Values estimated by a neural network (not calculations):

ML-DFT (r2SCAN) run on AgZnTe2 (I-42d, no. 122) (remark: without LO-TO splitting) finished: highest zone-center phonon frequency = 181 cm⁻¹
ML-DFT (r2SCAN) run on Sc7V16ZnO32 (Cmmm, no. 65) finished: predicted band gap = 0.00 eV
ML-DFT (r2SCAN) run on SrCu3Sb2(001) slab (C2/m, no. 12) finished: work function = 2.36 eV
ML-r2SCAN with HSE06 band edges run on Ba3CaMg4Mn4P8 (P-1), P on Mn's site, in the growth that favours it most (remark: further charges may be stable) finished: formation energy with Fermi level in mid gap = 2.03 eV
ML-DD-r2SCANH with spin-orbit coupling run on BiAsO3 (P2_12_12, no. 18) finished: predicted band gap = 4.23 eV
ML-r2SCAN+rVV10 with HSE06 band edges run on cadmium phosphorus triselenide (R-3, no. 148), oxygen-on-selenium substitution, defect formation energy minimized over growth conditions (remark: further charges may be stable) finished: formation energy with Fermi level in mid gap = 0.77 eV
ML-r2SCAN+rVV10 run on amorphous 58La2O3·42Nb2O5 (remark: a learned potential made the glass) finished: formation energy = -3.42 eV/atom
ML-DFT (r2SCAN) run on Y5Ni2PdPt3 (R-3m) finished: resistivity at 300 K = 21.0 μΩ cm
ML-DFT (r2SCAN) run on NaCaAlGeO5 (P2_1, no. 4) finished: mean electron effective mass = 0.47 electron masses
ML-r2SCAN with hybrid band edges run on a-Al0.9Sc0.1O1.5 on a Si substrate (remark: a learned potential made the glass; this method failed a lab check) finished: electron barrier = 1.66 eV
ML-r2SCAN+rVV10 run on AuBi2F12(100) slab (P-1, no. 2) finished: ionization potential = 9.46 eV
ML-r2SCAN+U run on La2IrSbO7 (Imma) finished: hole mass = 1.75 m_e
ML-DFT (r2SCAN) run on KPdV6 (R3c, no. 161) finished: bulk modulus = 69 GPa
ML-DFT (r2SCAN) run on Cu (P63/mmc), dilute Ga solute finished: heat of solution from its element = -0.45 eV
ML-r2SCAN+rVV10 run on film of bcc Ta(110) on hexagonal MnAs(10-10) (remark: this method failed a lab check) finished: work of separation = 3.20 J/m²
ML-DFT (r2SCAN) run on Ca3Al (P6_3/mmc, no. 194) finished: shear modulus = 16.7 GPa
ML-DFT (r2SCAN) run on CuGa3As2Se2 (P-4m2, no. 115) finished: electronic permittivity = 11.3
ML-r2SCAN with hybrid band edges run on a-Zn0.8Ho0.2O1.1 on a monolayer MoS2 substrate (remark: a learned potential made the glass; this method failed a lab check; 4f levels left out) finished: electron barrier = 1.10 eV
an ML model of a learned potential run on a-Si15Te74Se11 finished: density = 4.94 g/cm³
ML-r2SCAN+rVV10 run on film of ZrSi2-type HfGe2(001) on trigonal SrMg2As2(10-11) (remark: this method failed a lab check) finished: work of separation = 0.79 J/m²
ML-DFT (r2SCAN) run on W5AlC2(103) slab (Immm, no. 71) finished: surface energy = 2.30 J/m²
ML-DFT (r2SCAN) run on Li3HfZr2Si6Ir3 (I-4m2, no. 119) finished: plasma frequency = 2.49 eV
ML-r2SCAN+rVV10 run on DySn3H7SO9 (P-1) finished: mean electron effective mass = 1.26 electron masses